ML-r2SCAN gives BiRh₂Sb [No. 14] a plasma frequency of 3.53 eV. ML-r2SCAN gives Co₃Ge₂ [No. 166] a Drude plasma frequency calculated with r2SCAN of 3.06 eV. ML-r2SCAN gives BiSn₈Ba₃ [No. 156] a plasma frequency of 2.72 eV. ML-r2SCAN gives VMn₂Si [No. 47] a plasma frequency of 3.48 eV. ML-r2SCAN predicts that Ga₃InSr [No. 63] has a plasma frequency of 4.56 eV. ML-r2SCAN predicts that Be₅Pd₂Rh₄ [No. 107] has a plasma frequency of 5.43 eV. ML-r2SCAN predicts that Au₁₈Mo₂Ag₄GaHf₁₂ [No. 65] has a plasma frequency of 3.26 eV. ML-r2SCAN gives Rh₃Fe₅ [No. 229] a plasma frequency of 5.23 eV. ML-r2SCAN gives YMgIrSc2 [Imm2] a plasma frequency of 3.17 eV. ML-r2SCAN predicts that Mo₆WV [No. 189] has a plasma frequency of 6.88 eV. ML-r2SCAN+rVV10 predicts that Pt₃GaIn₂Se₈ [No. 38] has a plasma frequency of 2.13 eV. ML-r2SCAN gives Ag₂Pt₂B [No. 127] a plasma frequency of 5.26 eV. ML-r2SCAN predicts that Zr₅ScC₄ [No. 12] has a plasma frequency of 2.40 eV. ML-r2SCAN gives Zn₅Ni₄Sc₂ [No. 69] a plasma frequency of 3.46 eV. ML-r2SCAN+U predicts that MoIn₂O₅ [No. 71] has a plasma frequency of 2.14 eV. ML-r2SCAN gives Rh₄Fe₃Mg [No. 166] a plasma frequency of 4.47 eV. ML-r2SCAN predicts that Nb₁₅FeO₁₁ [No. 139] has a plasma frequency of 2.74 eV. ML-r2SCAN predicts that ZnHf [No. 129] has a plasma frequency of 4.90 eV. ML-r2SCAN predicts that Pd8Sn [I4/mmm] has a plasma frequency of 5.30 eV. ML-r2SCAN predicts that Ca5RhPd4 [P4/mmm] has a plasma frequency of 4.00 eV. ML-r2SCAN gives Pt₃₆Ni₉Cu₃NbTa₈ [No. 123] a plasma frequency of 2.57 eV. ML-r2SCAN predicts that Al₁₁RuCa [No. 12] has a plasma frequency of 4.97 eV. ML-r2SCAN gives CrMoGe₄ [No. 123] a plasma frequency of 2.02 eV. ML-r2SCAN gives La2Ir3PdGe4 [P-4m2] a plasma frequency of 3.77 eV. ML-r2SCAN+rVV10 gives CuZnIn2Po4 [P-3] a plasma frequency of 2.31 eV. ML-r2SCAN+rVV10 gives V₂S₃ [No. 167] a plasma frequency of 0.82 eV. an ML model of the bands' velocities (r2SCAN, with PBEsol's spin-orbit correction) predicts that Y₂GeSe [No. 123] has a Drude plasma frequency calculated with r2SCAN of 2.30 eV. ML-r2SCAN predicts that Zn₈AuCa₃ [No. 160] has a plasma frequency of 4.42 eV. ML-r2SCAN gives Rh₂Pt₂Hf₃As₄ [No. 6] a plasma frequency of 2.42 eV. ML-r2SCAN gives Pb3LaTi2O9 [Pmm2] a plasma frequency of 1.98 eV. ML-r2SCAN predicts that AuRu₃Pd₂Co₄Ba₂ [No. 160] has a plasma frequency of 2.95 eV. ML-r2SCAN predicts that Ag₃Al₁₀Hf₃Y₅ [No. 65] has a plasma frequency of 2.46 eV.